ML-r2SCAN+rVV10 predicts that amorphous Al63La24Hf11Si2 oxide (remark: a learned potential made the glass) has a modulus of elasticity in tension of 116 GPa.